Machine-learning estimates, not calculations

{"formula": "Fm-3m LiI(110) on P4/nmm BaHBr(001)", "xc": "estimated r2SCAN+rVV10", "work of separation W_sep [J/m2]": 0.23}
{"formula": "hexagonal MoTe2(0001) on trigonal MgO2H2(0001)", "xc": "estimated r2SCAN+rVV10", "work of separation W_sep [J/m2]": 0.24}
{"formula": "cubic Co2MnSi(110) on tetragonal AgLaOS(001)", "xc": "estimated r2SCAN+rVV10", "remark": "this method failed a lab check: work of separation", "work of separation W_sep [J/m2]": 1.72}
{"formula": "orthorhombic PdSi(101) on hexagonal LiPd(10-11)", "xc": "estimated r2SCAN+rVV10", "work of separation W_sep [J/m2]": 2.47}
{"formula": "TiSi2(010) (C49 type) covered by Sr(111)", "xc": "estimated r2SCAN+rVV10", "remark": "this method has passed no lab check, and failed one on pairs that react", "work of separation W_sep [J/m2]": 1.81}
{"formula": "cubic Rb2O(100) on hexagonal MoSe2(0001)", "xc": "estimated r2SCAN+rVV10", "work of separation W_sep [J/m2]": 0.35}
{"formula": "Cmcm ZrSi2(021) on P4/mmm FePt(101)", "xc": "estimated r2SCAN+rVV10", "work of separation W_sep [J/m2]": 3.32}
{"formula": "Al2O3(100) (β-gallia type) covered by Be(0001)", "xc": "estimated r2SCAN+rVV10", "remark": "this method failed a lab check: a work of adhesion's change between two substrates", "work of separation W_sep [J/m2]": 0.4}
{"formula": "Cmcm TiSi2(010) on I4/mcm Ta2Si(101)", "xc": "estimated r2SCAN+rVV10", "work of separation W_sep [J/m2]": 3.95}
{"formula": "tetragonal YSi2(101) on cubic HoTe(100)", "xc": "estimated r2SCAN+rVV10", "work of separation W_sep [J/m2]": 1.22}
{"formula": "rock-salt ThP(100) on orthorhombic CrB(010)", "xc": "estimated r2SCAN+rVV10", "work of separation W_sep [J/m2]": 3.59}
{"formula": "R-3m B13C2(01-12) on Pnma BaBr2(001)", "xc": "estimated r2SCAN+rVV10", "remark": "this method failed a lab check: work of separation", "work of separation W_sep [J/m2]": 0.93}
{"formula": "Pnma LaGaO3(110) on P63mc AlN(11-20)", "xc": "estimated r2SCAN+rVV10", "work of separation W_sep [J/m2]": 2.19}
{"formula": "I4/mmm TiAl3(001) on I-42m Cu2ZnGeS4(001)", "xc": "estimated r2SCAN+rVV10", "remark": "this method failed a lab check: work of separation", "work of separation W_sep [J/m2]": 2.15}
{"formula": "orthorhombic HfSi(210) on tetragonal NbAs(001)", "xc": "estimated r2SCAN+rVV10", "work of separation W_sep [J/m2]": 3.57}
{"formula": "cubic TaIr3(100) on cubic CdTe(110)", "xc": "estimated r2SCAN+rVV10", "remark": "this method failed a lab check: work of separation", "work of separation W_sep [J/m2]": 2.4}